Machine-learning estimates, not calculations

ML-estimated r2SCAN+rVV10 predicts that Pd (001) bonded to Zr-terminated Zr₂SnC (0001) (remark: this method has passed no lab check, and failed one on pairs that react) has an ideal work of separation (W_sep) of 5.39 J m-2. ML-estimated r2SCAN+rVV10 gives the RuAl (100) (Pm3̄m)/ScNi₂ (100) (Fd3̄m) interface a separation work of 4.88 J m-2.